# Values estimated by a neural network for materials that may not exist

When an Al0.1875Ga0.8125As0.4375Sb0.5625/InP0.9375As0.0625 heterostructure, coherently strained to (001)-oriented InP is calculated with ML-HSE06 with spin–orbit coupling (remark: this method failed a lab check), the VBO (first layer − the second layer) is 0.76 eV.
When Al0.0625Ga0.9375As0.9375Sb0.0625/In0.125Ga0.875P on InAs(110) is calculated with ML-HSE06 with spin–orbit coupling (remark: this method failed a lab check), the VBO (first layer − the second layer) is 0.23 eV.
We ran ML-HSE06 with spin–orbit coupling on In0.3125Al0.4375Ga0.25N/AlSb on GaN(0001) (remark: this method failed a lab check) and found that its VBO (first layer − the second layer) is -1.45 eV.
When In0.75Al0.25P/In0.375Al0.4375Ga0.1875P on GaAs(001) is calculated with ML-HSE06 with spin–orbit coupling (remark: this method failed a lab check), the VBO (first layer − the second layer) is 0.18 eV.
When a Cd0.6875Zn0.3125Se/AlSb0.75As0.25 heterostructure, coherently strained to (001)-oriented InP is calculated with ML-HSE06 with spin–orbit coupling (remark: this method failed a lab check), the VBO (first layer − the second layer) is -1.18 eV.
We ran ML-HSE06 with spin–orbit coupling on a CdS/Mg0.8125Zn0.1875Se heterostructure, coherently strained to (110)-oriented MgSe (remark: this method failed a lab check) and found that its VBO (first layer − the second layer) is 0.12 eV.
When an In0.125Ga0.875As0.6875Sb0.3125/GaP0.4375As0.5625 heterostructure, coherently strained to (001)-oriented GaAs is calculated with ML-HSE06 with spin–orbit coupling (remark: this method failed a lab check), the VBO (first layer − the second layer) is 0.65 eV.
We ran ML-HSE06 with spin–orbit coupling on a GaSb0.6875As0.3125/Ga0.125Al0.875Sb heterostructure, coherently strained to (001)-oriented InP (remark: this method failed a lab check) and found that its VBO (first layer − the second layer) is 0.12 eV.
When In0.375Al0.625N/AlN on GaN(0001) is calculated with ML-HSE06 with spin–orbit coupling (remark: this method failed a lab check), the VBO (first layer − the second layer) is 0.59 eV.
We ran ML-HSE06 with spin–orbit coupling on Si0.6875Ge0.3125/Si0.5Ge0.5 on Si(110) (remark: this method failed a lab check) and found that its VBO (first layer − the second layer) is -0.20 eV.
When Al0.75Ga0.25As0.5P0.5/Si0.90625Sn0.09375 on InP(001) is calculated with ML-HSE06 with spin–orbit coupling (remark: this method failed a lab check), the VBO (first layer − the second layer) is -0.50 eV.
We ran ML-HSE06 with spin–orbit coupling on In0.5Al0.1875Ga0.3125As/Al0.5Ga0.5As0.5625Sb0.4375 on InP(001) (remark: this method failed a lab check) and found that its VBO (first layer − the second layer) is -0.24 eV.
When an In0.6875Al0.3125As0.5625Sb0.4375/In0.1875Al0.8125As0.6875Sb0.3125 heterostructure, coherently strained to (001)-oriented GaSb is calculated with ML-HSE06 with spin–orbit coupling (remark: this method failed a lab check), the VBO (first layer − the second layer) is 0.18 eV.
We ran ML-HSE06 with spin–orbit coupling on a CdSe/CdS0.25Se0.6875Te0.0625 heterostructure, coherently strained to (001)-oriented Zn0.125Cd0.875Se (remark: this method failed a lab check) and found that its VBO (first layer − the second layer) is -0.02 eV.
When a GaSb/In0.1875Al0.5625Ga0.25As0.5625Sb0.4375 heterostructure, coherently strained to (001)-oriented GaSb is calculated with ML-HSE06 with spin–orbit coupling (remark: this method failed a lab check), the VBO (first layer − the second layer) is 0.43 eV.
We ran ML-HSE06 with spin–orbit coupling on a Ga0.25In0.75As/In0.75Al0.25As0.375P0.625 heterostructure, coherently strained to (001)-oriented InP (remark: this method failed a lab check) and found that its VBO (first layer − the second layer) is 0.43 eV.
We ran ML-HSE06 with spin–orbit coupling on an Al0.4375In0.5625As/Ga0.6875In0.3125Sb heterostructure, coherently strained to (001)-oriented GaSb (remark: this method failed a lab check) and found that its VBO (first layer − the second layer) is -0.80 eV.
When a Cd0.625Hg0.375Se/In0.1875Al0.8125As0.4375Sb0.5625 heterostructure, coherently strained to (001)-oriented Zn0.125Cd0.875Se is calculated with ML-HSE06 with spin–orbit coupling (remark: this method failed a lab check), the VBO (first layer − the second layer) is -0.61 eV.
When an InP0.4375As0.5625/In0.5Al0.0625Ga0.4375As heterostructure, coherently strained to (001)-oriented InP0.875Sb0.125 is calculated with ML-HSE06 with spin–orbit coupling (remark: this method failed a lab check), the VBO (first layer − the second layer) is -0.17 eV.
When GaSb/In0.9375Al0.0625As0.5625Sb0.4375 on AlAs0.125P0.875(110) is calculated with ML-HSE06 with spin–orbit coupling (remark: this method failed a lab check), the VBO (first layer − the second layer) is 0.25 eV.
When a Ga0.125In0.875As/ZnTe heterostructure, coherently strained to (001)-oriented ZnTe is calculated with ML-HSE06 with spin–orbit coupling (remark: this method failed a lab check), the VBO (first layer − the second layer) is 0.11 eV.
We ran ML-HSE06 with spin–orbit coupling on a GaSb/In0.125Al0.875As0.3125Sb0.6875 heterostructure, coherently strained to (001)-oriented GaSb (remark: this method failed a lab check) and found that its VBO (first layer − the second layer) is 0.52 eV.
When an In0.5Al0.25Ga0.25As/Cd0.125Mg0.875S0.3125Se0.6875 heterostructure, coherently strained to (001)-oriented InP is calculated with ML-HSE06 with spin–orbit coupling (remark: this method failed a lab check), the VBO (first layer − the second layer) is 1.67 eV.
When In0.5Ga0.5P/InAs0.125P0.875 on AlAs0.5Sb0.5(001) is calculated with ML-HSE06 with spin–orbit coupling (remark: this method failed a lab check), the VBO (first layer − the second layer) is 0.12 eV.